Calculated results with some random noise added

fluorite-type CaF2 (space group Fm-3m, No. 225), sulfur interstitial migration, q=-2 / approximate r²SCAN (remark: r2SCAN's barrier changed by -0.87 eV from the smaller supercell to the larger, so it may not be converged in the cell's size; In r2SCAN a form with the displaced host atom further from the guest, or the host further rearranged, lies up to 0.8 eV below the lowest compact form; The lowest form's or the saddle's largest moves, in the smaller cell and then in HSE06, add up to over 0.8 Å, so HSE06's value is less sure) / migration energy in the (1 1 1) plane: 0.07 eV
zinc-blende GaAs (space group F-43m, No. 216), diffusion of the N_As-V_As complex, q=+1 / approximate HSE / 3D migration barrier: 2.8 eV
ZnO (space group P63mc), C migration by the interstitial mechanism, wurtzite, charge +2 / approximate r²SCAN / migration energy in the (0 0 1) plane: 1.22 eV
tetragonal SrTiO3 (space group I4/mcm, No. 140), zirconium interstitial migration, q=+4 / approximate r²SCAN / 3D migration barrier: 2.74 eV
zinc-blende AlAs (space group F-43m, No. 216), diffusion of the Ge_Al-V_Al complex, q=-2 / approximate r²SCAN / 3D migration barrier: 2.18 eV
zinc-blende ZnS (space group F-43m, No. 216), potassium interstitial migration, q=+1 / approximate r²SCAN (remark: The lowest form's or the saddle's largest moves, in the smaller cell and then in HSE06, add up to over 0.8 Å, so HSE06's value is less sure) / 3D migration barrier: 0.48 eV
monoclinic ZrO2 (space group P21/c, No. 14), lanthanum interstitial migration, q=+3 / approximate r²SCAN / barrier to migration in the [1 -1 0] direction: 2.05 eV
diamond-cubic C (space group Fd-3m, No. 227), diffusion of the In_C-V_C complex, q=-2, unpaired electrons: 1 / approximate r²SCAN (remark: r2SCAN's barrier changed by -0.86 eV from the smaller supercell to the larger, so it may not be converged in the cell's size) / 3D migration barrier: 10.55 eV
zinc-blende GaSb (space group F-43m, No. 216), calcium interstitial migration, q=+2 / approximate r²SCAN / 3D migration barrier: 1.77 eV
zinc-blende InP (space group F-43m, No. 216), diffusion of the N_P-V_P complex, q=+1 / approximate r²SCAN / 3D migration barrier: 2.44 eV
monoclinic HfO2 (space group P21/c, No. 14), tungsten interstitial migration, q=+2 / approximate r²SCAN (remark: The program warned of excitonic_instability at the lowest form or on the highest hop, so an electronic state may not be the lowest; At the highest saddle the closed shell isn't the lowest electronic state; If the spin changes on the way, to 2 unpaired electrons, the barrier in r2SCAN could be as low as 2.65 eV; If the spin changes on the way, to 2 unpaired electrons, the barrier in HSE06 could be as low as 2.78 eV) / barrier to migration in the [1 0 1] direction: 3.58 eV
bulk 2H-WS2 (space group P63/mmc, No. 194), zinc interstitial migration, q=+2 / approximate HSE / migration energy in the (0 0 1) plane: 0.4 eV
InGaAs2 (space group P-4m2), Na migration by the interstitial mechanism, ordered zinc-blende, charge +1 / approximate HSE / migration energy in the (0 0 1) plane: 0.99 eV
Al2O3 (space group C2/m), Br migration by the interstitial mechanism, θ-phase, charge +1 / approximate r²SCAN / barrier to migration in the [0 1 0] direction: 0.03 eV
wurtzite BeO (space group P63mc, No. 186), zinc interstitial migration, q=0 / approximate r²SCAN / migration energy in the (0 0 1) plane: 1.21 eV
Ir (space group Fm-3m), Sn migration by the vacancy mechanism, fcc, on Ir's site, paired with a vacancy of Ir / approximate r²SCAN / 3D migration barrier: 2.72 eV
rutile TiO2 (space group P42/mnm, No. 136), lanthanum interstitial migration, q=+3 / approximate HSE (remark: The r2SCAN search in the smaller supercell gave a path whose top lies 0.3 eV above this path's highest saddle in that same cell; r2SCAN's barrier changed by -0.38 eV from the smaller supercell to the larger, so it may not be converged in the cell's size; In r2SCAN a form with the displaced host atom further from the guest, or the host further rearranged, lies up to 0.7 eV below the lowest compact form) / 3D migration barrier: 1.66 eV